Estimates, from a fitted model

# ML-estimated modulus of rigidity [GPa]; ML-estimated volume modulus [gigapascals]; ML-estimated formation energy [eV per atom]; ML-estimated Vickers hardness H_V [GPa]; ML-estimated Debye temperature [kelvin]
V2Mg17: 24, 44.8, 0.02, 1.62, 370
Ba6Li4TiSi5: 19, 31.8, -0.42, 2.86, 230
Mg2GeS4: 30, 56, -1.19, 3.30, 370
YSc2: 28, 51, -0.13, 0.76, 300
LaGe2: 26, 71, -0.71, 2.89, 240
CsZnCl3: 6.9, 13.7, -1.88, 0.76, 150
Tb4Ni3SnHg8: 33, 87, -0.52, 2.93, 190
Ca3CuIr0.97Te0.03O6: 47, 118, -2.22, 7.3, 380
Hf0.95Sc0.05N0.964: 170, 263, -1.94, 25.6, 440
NdZnCo4: 37, 114, -0.17, 3.86, 290
Tb2SrGa2O7: 77, 160, -3.14, 9.9, 490
PtZn4: 50, 108, -0.34, 3.74, 300
NbCo: 80, 221, -0.18, 11.4, 380
La3Mg2P3O14: 54, 110, -3.36, 7.1, 490
Zr0.98Y0.02O1.971: 90, 179, -3.82, 11.0, 580
Mg2Si0.49Ga0.125Sn0.375Bi0.01: 38, 48.4, -0.24, 4.35, 420
Sn2P2O: 21, 29.9, -0.61, 3.10, 250
Hf0.85Ta0.15C0.967: 200, 253, -1.06, 26.8, 550
KAlTe2O8: 41, 69, -1.77, 6.6, 390
PtBr4: 8, 16.3, -0.36, 1.09, 130
Mg2Si0.44Ge0.517Sn0.033Bi0.01: 46, 53, -0.30, 5.0, 490
Au2CoGa8: 36, 96, -0.19, 3.32, 260
monoclinic Pr2Al3Mo4C3 [C2/c]: 90, 148, -0.39, 7.5, 390
TaC0.9604B0.0196: 220, 348, -0.73, 18.2, 600